Estimated by a model fitted to DFT

| Crystal | Method | Work of separation [J/m²] |
|---|---|---|
| AlP(100) (F4̄3m) on a CaZnF₄(001) (I4₁/a) substrate | ML-r2SCAN+rVV10 | 1.78 |
| Ti₃AlN(110) (Pm3̄m) on a Ca(110) (Fm3̄m) substrate | ML-r2SCAN+rVV10 | 2.24 |
| BaAgP(0001) (P6₃/mmc) on a BaSi₂O₅(100) (Pnma) substrate | ML-r2SCAN+rVV10 | 1.35 |
| P63/mmc Ti2AlN(0001) on P63/mmc NiSb(10-10) | ML-r2SCAN+rVV10 | 3.2 |